{"compound": "C8H18Cl2N2O2Ca", "space_group": "P-1", "method": "ML-r2SCAN+rVV10", "CBM effective mass [m₀]": 2.73}
{"compound": "Ge3Se5", "space_group": "Pmmn", "system": "(001) surface", "method": "ML-r²SCAN", "surface energy σ [J/m²]": 0.06}
{"compound": "Al3RhPd2Ga3", "space_group": "Pm", "method": "ML-r²SCAN", "ωp [eV]": 4.97}
{"compound": "Au2 Ge1 P2 Si1", "space_group": "P1", "method": "ML-r2SCAN+rVV10", "CBM effective mass [m₀]": 0.231}